# Surrogate-model predictions for real and hypothetical materials

crystal & symmetry & case & theory & remark & result \\
\hline
CoYB$_{2}$O$_{6}$ & P-1 & (11-1) facet, from the bulk band edges & ML-DFT (r2SCAN) & - & IP 6.86 eV \\
Ho3Sc2Ga3O12 & Ia-3d & - & ML-hybrid DFT (HSE06) & 4f levels left out & predicted band gap E$_{g}$ 5.51 eV \\
HgBe4S5 & R3m & - & ML-r²SCAN+rVV10 & without LO-TO splitting & ω$_{max}$(Γ) 667 cm^-1 \\
PtCdCuO$_{4}$ & Imma & - & ML-r²SCAN and HSE06 & - & high-frequency dielectric constant 5.26 \\
Na2BeGeAs2 & P3m1 & Si on As's site & ML-DD-RSH-CAM & further charges may be stable & acceptor ionization energy (0/−1) 0.10 eV \\
LaOs$_{2}$/diamond (110) interface & - & - & ML-r²SCAN with HSE06 band edges & this method failed a lab check & n-type Schottky barrier 4.08 eV \\
Ir & Fm-3m & isolated Nb impurity & ML-DFT (r2SCAN) & - & heat of solution with respect to the pure elemental solute -2.17 eV \\
Cu$_{14}$Al$_{14}$CoNbH$_{16}$ & P4 & (001) facet & ML-RPBE & - & RPBE ΔE$_{ads}$(*O) -0.36 eV \\
bilayer CaTiSe3 & - & - & ML-r²SCAN+rVV10 & this method failed a lab check & interfacial work of separation 0.329 J/m^2 \\
C$_{13}$H$_{12}$N$_{4}$O & P2$_{1}$ & - & ML-DFT (r2SCAN) & - & bulk modulus K 11.1 GPa \\
CdZnS2 & P2/m & Zn and Cd on each other's sites, charge: 0 & ML-r²SCAN+rVV10 & - & close anti-site pair energy -0.05 eV \\
Ba3LaAl2 & P-3m1 & - & ML-DFT (r2SCAN) & - & bulk modulus K 20.9 GPa \\
Bi$_{2}$TeO$_{6}$ (110) covered by Ca$_{3}$SnO (110) & - & - & ML-r²SCAN+rVV10 with HSE06 band edges & - & valence band offset (Ca$_{3}$SnO relative to Bi$_{2}$TeO$_{6}$) 3.22 eV \\
PaSc$_{3}$Ag$_{3}$S$_{8}$ & R-3m & - & ML-r²SCAN+rVV10 & - & E$_{f}$ -1.51 eV atom⁻¹ \\
Mg$_{2}$CaN$_{2}$ & P-3m1 & $\mathrm{Mn_{Mg}}$ defect & ML-r²SCAN with HSE06 band edges & further charges may be stable & (+1/0) level relative to the valence band maximum 1.36 eV \\
Y4InN5 & I4/mmm & - & ML-r²SCAN, quasi-harmonic to first order & - & mean linear thermal expansion coefficient at 300 K from r2SCAN 9.6 10⁻⁶/K \\
crystalline Hf3AlC4 on amorphous HfO2 & - & - & ML-DFT (r2SCAN) & a learned potential made the glass & unrelaxed work of separation 3.23 J/m^2 \\
a-TiYON (29 at.% Ti, 6.8 at.% Y, 55.8 at.% O and 8.3 at.% N) & - & - & ML-DFT (r2SCAN) & a learned potential made the glass & ε$_{s}$ 30.1 \\
Hf2Ga on AlSb(001) & - & - & ML-r²SCAN with HSE06 band edges & this method failed a lab check & n-type Schottky barrier 0.97 eV \\
amorphous silicon scandium oxide (Si$_{0.9}$Sc$_{0.1}$O$_{1.95}$) & - & - & ML-hybrid DFT (HSE06) & a learned potential made the glass & predicted energy gap including band tails 6.09 eV \\
Hg$_{2}$GeO$_{4}$ & Fddd & $\mathrm{La_{Hg}}$ defect & ML-hybrid DFT (HSE06) & further charges may be stable & (+1/0) level relative to the valence band maximum 2.28 eV \\
Nb$_{3}$Cd gate electrode on ZrO$_{2}$ & - & - & ML-DFT (r2SCAN) & a learned potential made the glass; this method failed a lab check & effective work function 3.87 eV \\
a-S-Si-Ge (8 at.% Si and 2 at.% Ge, balance S) & - & - & an ML model of a learned potential & - & ρ$_{mass}$ 1.92 g cm⁻³ \\
amorphous C75H25 at 2.023 g/cm³ & - & - & ML-r²SCAN+rVV10 & a learned potential made the glass & ΔE$_{form}$ 0.32 eV atom⁻¹ \\